Estimates, from a fitted model

Columns: ML-estimated transverse sound velocity v_T [km/sec]; ML-estimated Debye temperature [K]; ML-estimated thermal conductivity [W/(m K)]; ML-estimated bulk modulus [GPa]
CdGaNaTe3, 1.4 152 0.67 25.3
COs3 (space group Pnma), 3.1 413 24.2 397
Ti2AlC0.21N0.79, 5.3 718 25.6 167
La0.75Gd0.25, 1.5 146 8.8 29.0
Ba0.92Ni4Sb7.4Sn4.6, 2.4 264 14.4 82
Co0.97Zn0.03, 3.1 454 112 181
P3S9Yb, 1.9 205 1.85 17.1
As7Ni12Se2, 2.5 314 9.2 140
NiO3Si, 4.2 663 7.1 141
CNb2Zr, 3.2 389 27.4 181
Ti5Fe0.68Sb2.32, 2.9 331 4.47 117
LuGaPd2, 1.8 220 22.5 124
MgSb, 2.3 248 2.90 42.1
In5KSe7, 1.6 166 1.01 26.6
GaN0.94O0.06, 4.3 610 53 199
Sn0.98In0.02O2, 3.8 546 69 210
dichromium carbide (Cr2C), 4.3 662 10.1 242
IrPZr, 3.1 377 7.1 218
KTl2I3, 1.1 103 0.342 14.1
Hg4O, 0.9 88.6 2.61 32.6
InS7Y3Zn, 2.7 302 1.28 68
Y3Si2 (space group P4/mbm), 3.5 370 3.08 76
Ag2F10Na3Ta, 1.7 244 0.63 44.4
SbSe, 1.8 191 1.03 39.8